Properties predicted by machine learning:

Within ML-r2SCAN+rVV10, Pd(001)/V-terminated A15-structured V3Si(001) (remark: this method failed a lab check) is found to have an ideal work of separation (W_sep) of 4.98 J/m^2.
Ag2MnSiS4 (space group I-42m) was studied in ML-r2SCAN+rVV10, where its electron band mass equals 0.44 m_e.
A substitutional phosphorus impurity at the selenium site in Mg3MnSe4 (space group P2/c) (under the most favorable growth conditions for the defect) was studied in ML-r2SCAN+rVV10 with HSE06 band edges (remark: further charges may be stable), where its formation energy with the Fermi level at midgap equals 0.49 eV.
PuH2CP2Se6 (space group C2/m) was studied in ML-r2SCAN, where its effective hole mass equals 2.22 m_e.
the InP1−xSbx (x = 0.125)/InAs heterojunction, pseudomorphic on In0.25Al0.75As(001) was studied in ML-HSE06 + spin-orbit coupling (remark: this method failed a lab check), where its VBM of InP0.875Sb0.125 relative to InAs equals -0.22 eV.
Mn16Sn4Te7Se (space group I4/mmm) was studied in ML-r2SCAN, where its electron band mass equals 1.15 m_e.
Within ML-r2SCAN, Zn3Sn2Mo3Ru4 (space group P4/mmm) is found to have a ħω_p of 3.44 eV.
The (010) surface of K3TcMo3O14 (space group P-1) was studied in ML-r2SCAN, where its E_vac − E_VBM equals 7.05 eV.
The (102) surface plane of ordered InSb0.75As0.25 (space group I-42m) was studied in ML-r2SCAN, where its E_vac − E_VBM equals 4.86 eV.
Pt4Zn5Ga2 (space group P2/m) was studied in ML-r2SCAN, where its modulus of elasticity in shear equals 47.9 GPa.
Within ML-r2SCAN, a Hf5Ga3/AlN(0001) stack is found to have an interface energy per unit area of 1.89 J/m^2.
Sr6N3H2Cl (space group P-3m1) was studied in ML-r2SCAN, where its effective hole mass equals 16.6 m_e.
Within ML-r2SCAN+rVV10, the TiC(100)/MgF2(110) interface (remark: this method failed a lab check) is found to have a separation work of 0.54 J/m^2.
YTiO3 (space group R-3c) was studied in ML-r2SCAN+U+rVV10, where its estimated VBM–CBM gap equals 1.29 eV.
Within ML-r2SCAN+rVV10, Hf3PdC (space group Cmcm) is found to have a modulus of elasticity in shear of 82 GPa.
Within ML-r2SCAN, Ba3MgH2PdO7 (space group P212121) is found to have a heat of formation of -2.16 eV per atom.
LaMgCuSi2 (space group I-4m2) was studied in ML-r2SCAN, where its B0 equals 86 GPa.
A substitutional oxygen impurity at the phosphorus site in YP2 (space group P21/c) was studied in ML-HSE06 (remark: further charges may be stable), where its (+/0) charge transition level above the VBM equals 0.33 eV.
The (010) surface of Be3H4 (space group Pbam) (from the bulk band edges) was studied in ML-r2SCAN, where its E_vac − E_VBM equals 5.74 eV.
Ga3Ir on an a-HfO2 substrate was studied in ML-r2SCAN (remark: a learned potential made the glass), where its unrelaxed work of separation equals 0.99 J/m^2.
Hf5Co3Ge5Pd2 (space group P-62m) was studied in ML-r2SCAN, where its heat of formation equals -0.66 eV per atom.
Within ML-r2SCAN, MnSbTe2 (space group R-3m) is found to have an estimated VBM–CBM gap of 0.00 eV.
Within ML-r2SCAN+rVV10, BaTa2MoO6 (space group P-62m) (remark: without LO-TO splitting) is found to have a maximum zone-center phonon frequency (no LO-TO splitting) of 721 1/cm.
Within ML-r2SCAN+rVV10, Im-3m Na(100) on Pnma ScAlO3(110) (remark: this method failed a lab check) is found to have a separation work of 0.89 J/m^2.
Ge0.25Sb0.45S0.3 glass was studied in ML-r2SCAN+rVV10 (remark: a learned potential made the glass), where its modulus of elasticity equals 33.1 GPa.
Within ML-r2SCAN, Ti5Si3 on β-Ga2O3(-201) is found to have an interface energy per unit area of -2.19 J/m^2.
Within ML-r2SCAN+rVV10 with HSE06 band edges, Tl(0001)/orthorhombic perovskite-structured LaScO3(010) is found to have an n-type SBH of 2.65 eV.
the AlB2(10-11)/Si(110) interface, coincidence cell 2 was studied in ML-r2SCAN+rVV10 (remark: this method failed a lab check), where its separation work equals 2.14 J/m^2.
Zr3Ni2IrMg3 (space group P-62m) was studied in ML-r2SCAN, where its B0 equals 114 GPa.
Within an ML model of a learned potential, Ga0.14Ge0.17S0.69 glass is found to have a density ρ of 2.64 g cm⁻³.
Within ML-r2SCAN, a-SiO2/(Pr,Ga)Ox/a-HfO2 (Pr:Ga = 75:25 in the interlayer) (remark: a learned potential made the glass; this method failed a lab check; the HfO2 is largely crystalline) is found to have a ΔVT of -0.487 V.
Within ML-HSE06, amorphous Si69Ta31 oxide (remark: a learned potential made the glass) is found to have an estimated Eg including tail states of 5.31 eV.